Surrogate-model predictions

Task: estimate the ML-predicted HSE06 result for a pair made of S incorporated on the O sublattice and F incorporated on the O sublattice (S_O–F_O) in monoclinic zirconium(IV) oxide (remark: shallow levels aren't counted).
Answer: (7+/5+) charge transition level above the VBM 0.85 eV

Q: What does surrogate HSE06 give for a pair made of the F interstitial and the Cl interstitial (F_i–Cl_i) in BN (boron nitride) [F-43m]?
A: The E_bind (positive if bound) for Cl_i^• + F_i^• -> (Cl_i-F_i)^•• is 0.5 eV.

Q: What does ML-predicted HSE06 give for a pair made of a Pd substitutional and a Ga substitutional (Pd_Ge–Ga_Ge) in germanium-I?
A: The E_bind (positive if bound) for neutral defects is 0.58 eV.

Task: estimate the ML-estimated HSE06 result for a pair made of the N interstitial and the C interstitial (N_i–C_i) in low quartz (silicon(IV) oxide).
Answer: E_bind (positive if bound) for C_i′′ + N_i′ -> (C_i-N_i)′′′ -0.5 eV